Estimates, from a fitted model

ML-estimated ionization energy [eV]:
V0.03Nb0.97Cl5, 7.95
Na0.98K0.02CuTe, 3.50
Li2NaAg3Ge6N6, 5.27
Sn2S2.76Se0.24, 5.25
S3Se, 6.10
CH6NSnF3 (space group Pc), 7.47
Sn0.9956Te0.97S0.03, 4.57
BeSiAs2, 5.60
ScSbO4, 8.50
Ba0.9La0.1O3Ti, 6.65
NaV5Se8, 5.41
KO4S4Cl3, 7.27
CuCSO, 6.23
TeBr2, 6.25
ZrS0.57Se1.43, 6.34